Rough figures, taken from calculations and perturbed at random

Compound  Symmetry  Case  Functional  Remark  Result
o-HfO2  Pca21  complex of a vacancy on the Hf sublattice and substitutional Ti on the Hf site at nearest-neighbour separation  approximate HSE06  Ti_Hf–v_Hf(-4) may not be converged; Ti_Hf–v_Hf can rearrange into a lower defect; v_Hf(-4) may not be converged; v_Hf can rearrange into a lower defect  energy released by the reaction Ti_Hf(0) + v_Hf(-4) → Ti_Hf–v_Hf(-4) 0.97 eV
m-ZrO2  -  Ga on Zr's site next to Ga on Zr's site  approximate HSE06  -  binding energy (positive if they attract) (Ga_Zr(0) + Ga_Zr(0) → Ga_Zr–Ga_Zr(0)) 1.61 eV
cubic Y2O3  -  1NN complex of the O monovacancy with Si at a site normally held by Y  approximate HSE06  -  energy lowering upon pairing, Si_Y(+1) + v_O(0) → Si_Y–v_O(+1) 0.67 eV
3C-SiC  -  vacancy of C next to a vacancy of C  approximate HSE06  -  binding energy (positive if they attract) (v_C(+2) + v_C(+2) → v_C–v_C(+4)) -1.01 eV
rock-salt MgO  -  nearest-neighbour configuration of the V_Mg defect and Ga occupying one Mg site  approximate HSE06  -  association energy for Ga_Mg(-1) + v_Mg(-2) → Ga_Mg–v_Mg(-3) -0.67 eV
bixbyite Sc2O3  -  single N atom replacing O directly beside Zr occupying one Sc site  approximate HSE06  -  E_B (neutral) 4.3 eV
β-Ga2O3  -  Al on Ga's site next to Ti on Ga's site  approximate HSE06  -  binding energy of the pair in charge state 0 0.25 eV
zinc-blende GaAs  F-43m  Cu on Ga's site next to N on As's site  approximate HSE06  -  association energy for Cu_Ga(0) + N_As(0) → Cu_Ga–N_As(0) 0.22 eV
silicon  -  Pt substituting for Si as a nearest neighbour of the Sn_Si substitutional defect  approximate HSE06  -  neutral binding energy 0.56 eV
zinc-blende GaP  -  Ga monovacancy immediately neighbouring O occupying one P site  approximate HSE06  v_Ga can rearrange into a lower defect  pair binding energy for a Fermi level at mid-gap 2.15 eV
HfZrO4  Pc  fluorine replacing an oxygen atom paired with a V_Hf vacancy, an ordered alloy  approximate HSE06  the host may rearrange around F_O–v_Hf(0); F_O–v_Hf can rearrange into a lower defect; the host may rearrange around v_Hf(-1); v_Hf can rearrange into a lower defect  binding energy (positive if they attract) (F_O(+1) + v_Hf(-1) → F_O–v_Hf(0)) 0.97 eV
wurtzite AlN  -  Zr_Al substitutional defect as a nearest neighbour of substitutional Ti on the Al site  approximate HSE06  -  energy gain upon Ti_Al(-1) + Zr_Al(0) → Ti_Al–Zr_Al(-1) 1.39 eV
wurtzite GaN  P63mc  nearest-neighbour configuration of the N interstitial and H at an interstitial site  approximate HSE06  -  Fermi-level-dependent binding energy at mid-gap 1.62 eV
bulk 2H-WS2  -  V_S-H_i complex  approximate HSE06  -  complex binding energy with E_F at the conduction band's bottom 2.11 eV
cubic BN  -  one Si atom in place of a host B atom and the N monovacancy on neighbouring sites  approximate HSE06  v_N can rearrange into a lower defect  binding energy (positive if they attract) (Si_B(-1) + v_N(-1) → Si_B–v_N(-2)) 7.35 eV
θ-Al2O3  C2/m  nearest-neighbour configuration of substitutional Ga on the Al site and the H interstitial  approximate HSE06  -  binding energy (positive if they attract) (Fermi level at the conduction band's bottom) 0.16 eV
SiGe, ordered as zinc blende (the real alloy is random)  -  interstitial O paired with interstitial O  approximate HSE06  -  binding energy (positive if they attract) (O_i(0) + O_i(0) → O_i–O_i(0)) 0.4 eV
cubic InP  F-43m  substitutional Sn on the In sublattice beside a C_P substitution  approximate HSE06  -  stabilization energy of the pair in C_P(-1) + Sn_In(+1) → C_P–Sn_In(0) 0.44 eV
diamond  -  nearest-neighbor pair of substitutional Al on the C sublattice and an Al_C substitution  approximate HSE06  -  stabilization energy of the pair in Al_C(-1) + Al_C(-1) → Al_C–Al_C(-2) -3.68 eV
A-type La2O3  -  N_O-Y_La complex  approximate HSE06  the host may rearrange around N_O–Y_La(+3); the host may rearrange around N_O(+3); N_O(+3) may not be converged  stabilization energy of the pair in N_O(+3) + Y_La(0) → N_O–Y_La(+3) 0.6 eV
crystalline InGaZnO4, with Ga and Zn ordered in rows  -  complex of a vacant In site and the Ga-on-Zn substitution at nearest-neighbour separation  approximate HSE06  Ga_Zn–v_In can rearrange into a lower defect  binding energy (positive if they attract) (Ga_Zn(+1) + v_In(-3) → Ga_Zn–v_In(-2)) 0.56 eV
beta-Si3N4  P63/m  O at an interstitial site adjacent to substitutional B on the Si site  approximate HSE06  the host may rearrange around B_Si–O_i(-3); B_Si–O_i can rearrange into a lower defect; the host may rearrange around O_i(-2)  fixed-charge binding energy for B_Si(-1) + O_i(-2) → B_Si–O_i(-3) -1.02 eV
bulk 2H-MoS2  -  F in place of one S atom paired with a Nb_Mo substitution  approximate HSE06  -  neutral binding energy 1.3 eV
α-SnO  P4/nmm  Na_Sn-Y_Sn complex  approximate HSE06  -  binding energy for all-neutral constituents 0.69 eV